According to ML-DFT-HSE06, Na2LiCuH4 [Fddd] has an estimated electronic band gap E_g with SOC included of 2.99 eV.

At the ML-r2SCAN+rVV10 level, W7MoO16 [P-6m2] shows a basal-plane hole effective mass of 1.58 m_e.

At the ML-r2SCAN+rVV10 and r2SCAN level, Ag2Ga2TeSe3 [C2] shows a highest transverse thin-film piezoelectric coefficient e_31,f of 0.284 C/m2.

At the ML-r2SCAN+rVV10 shifted to the HSE06 gap level, CaGeS3 [R-3] shows a long-wavelength index of refraction of 2.51.